Estimated by a model fitted to DFT

formula	system	method	remark	result
monoclinic ZrO2	W_Zr substitutional defect and Nb at a site normally held by Zr side by side	ML-HSE06	shallow levels aren't counted	energy of the +1/0 transition above the valence band top 3.78 eV
monoclinic HfO2	Cu at an interstitial site and substitutional Ti on the Hf site on neighbouring sites	ML-predicted HSE06	shallow levels aren't counted	location of ε(-2/-3) above the valence band edge 5.66 eV